{"formula": "GaW6N3", "sg": "P21/m", "case": "(30-1) surface", "xc": "ML-r2SCAN", "surface energy σ [J m⁻²]": 2.07}
{"formula": "Ta3Ti4Al2Hf3", "sg": "P-42m", "case": "(001) surface", "xc": "ML-r2SCAN+rVV10", "surface energy σ [J m⁻²]": 2.28}
{"formula": "Ti2HfZr3N6", "sg": "P3m1", "case": "(01-11) surface", "xc": "ML-r2SCAN", "surface energy σ [J m⁻²]": 1.96}
{"formula": "tetragonal Ca2Gd6O11 (110)", "sg": "P42/mnm", "xc": "ML-r2SCAN", "surface energy σ [J m⁻²]": 1.07}
{"formula": "monoclinic ordered CuAlTe1.5S0.5 (001)", "sg": "C2", "xc": "ML-r2SCAN+rVV10", "surface energy σ [J m⁻²]": 0.55}
{"formula": "P4Se3", "sg": "R3m", "case": "(11-20) surface", "xc": "ML-r2SCAN+rVV10", "surface energy σ [J m⁻²]": 0.21}
{"formula": "tetragonal TiNb4C4 (121)", "sg": "I4/m", "xc": "ML-r2SCAN", "surface energy σ [J m⁻²]": 2.01}
{"formula": "Ga7InAs8", "sg": "F-43m", "case": "(110) surface", "xc": "ML-r2SCAN+rVV10", "surface energy σ [J m⁻²]": 0.77}
{"formula": "orthorhombic Sr3Zn4CdS8 (010)", "sg": "Pmn21", "xc": "ML-r2SCAN+rVV10", "surface energy σ [J m⁻²]": 0.65}
{"formula": "Li2Mg2Mo3O8", "sg": "Cm", "case": "(001) surface", "xc": "ML-r2SCAN", "surface energy σ [J m⁻²]": 1.19}
{"formula": "cubic V6MnNi (211)", "sg": "Pm-3", "xc": "ML-r2SCAN", "surface energy σ [J m⁻²]": 2.82}
{"formula": "hexagonal Zr2AlC (10-12)", "sg": "P63/mmc", "xc": "ML-LDA", "surface energy σ [J m⁻²]": 2.17}
{"formula": "orthorhombic Y3GeSn5 (331)", "sg": "Cmcm", "xc": "ML-r2SCAN", "surface energy σ [J m⁻²]": 0.82}
{"formula": "BaCu2SnGeTe4", "sg": "P1", "case": "(001) surface", "xc": "ML-r2SCAN+rVV10", "surface energy σ [J m⁻²]": 0.39}
{"formula": "rhombohedral Fr3Rb2AuSb2 (0001)", "sg": "R-3m", "xc": "ML-r2SCAN+rVV10", "surface energy σ [J m⁻²]": 0.25}
{"formula": "RhIr5Ga6", "sg": "Cmmm", "case": "(221) surface", "xc": "ML-r2SCAN", "surface energy σ [J m⁻²]": 1.22}